Surrogate-model predictions

crystal; functional; remark; result
NiGe(001) [Pnma] grown on Fe4N(100) [Pm-3m]; estimated r2SCAN+rVV10; -; work per unit area to separate the interface into two free surfaces 3.39 J/m2
Hf(0001) [P6_3/mmc] grown on TaGe2(10-10) [P6_222]; estimated r2SCAN+rVV10; -; work per unit area to separate the interface into two free surfaces 3.69 J/m2
Au(111)–graphite-structured C(0001) interface; estimated r2SCAN+rVV10; this method failed its lab check; reversible work per unit area to separate the interface into two free surfaces 0.47 J/m2
ScPdSb(110) [F-43m] grown on MgB4(101) [Pnma]; estimated r2SCAN+rVV10; -; work per unit area to separate the interface into two free surfaces 1.95 J/m2
Pmmn RuB2(001) on Cmcm ScSi(001); estimated r2SCAN+rVV10; -; work per unit area to separate the interface into two free surfaces 3.27 J/m2
LaSn3(100) [Pm-3m] grown on BaSnF6(10-10) [R-3]; estimated r2SCAN+rVV10; this method failed a lab check: work of separation; work per unit area to separate the interface into two free surfaces 1.59 J/m2
Ni3S2(01-12) [R32] grown on ZnSe(110) [F-43m]; estimated r2SCAN+rVV10; this method failed a lab check: work of separation; work per unit area to separate the interface into two free surfaces 1.21 J/m2
Cmcm CaAg(001) on C2/m NbTe2(20-1); estimated r2SCAN+rVV10; -; work per unit area to separate the interface into two free surfaces 1.34 J/m2
Cr(111) [Im-3m] grown on BeTe(111)B [F-43m]; estimated r2SCAN+rVV10; this method failed a lab check: work of separation; work per unit area to separate the interface into two free surfaces 2.04 J/m2
La(100) [Fm-3m] grown on GaAs(100) [F-43m]; estimated r2SCAN+rVV10; this method failed a lab check: work of separation; work per unit area to separate the interface into two free surfaces 3.22 J/m2
Cmcm HfGe2(001) on P4/mmm TaRu(111); estimated r2SCAN+rVV10; -; work per unit area to separate the interface into two free surfaces 3.73 J/m2
Pd3S(001) [Cmcm] grown on Cu3Au(100) [Pm-3m]; estimated r2SCAN+rVV10; -; work per unit area to separate the interface into two free surfaces 2.85 J/m2